Estimates from a network trained on simulations for real and hypothetical materials (not calculations).

1. KTa$_{0.25}$Sb$_{0.75}$O$_{3}$–LaAl$_{0.25}$In$_{0.75}$O$_{3}$ heterointerface, coherently strained to (001)-oriented SrTiO$_{3}$: an ML model of a dielectric-dependent hybrid + spin-orbit coupling (remark: this method failed a lab check) conduction band offset E$_{c}$(LaAl$_{0.25}$In$_{0.75}$O$_{3}$) − E$_{c}$(KTa$_{0.25}$Sb$_{0.75}$O$_{3}$) 2.9 eV
2. InAlAs (81.25% In)–GaAsSb (37.5% Sb) heterointerface, coherently strained to (001)-oriented In$_{0.5}$Ga$_{0.5}$As: ML-HSE06 + spin-orbit coupling (remark: this method failed a lab check) valence band offset E$_{v}$(In$_{0.8125}$Al$_{0.1875}$As) − E$_{v}$(GaAs$_{0.625}$Sb$_{0.375}$) -0.3 eV